Values estimated by a neural network for materials that may not exist (not calculations)

ML-r²SCAN run on glassy Fe46P15Co33Si6 (remark: a learned potential made the glass; the modulus is about 15% above a fully relaxed glass's) finished: elastic modulus (E) = 158 GPa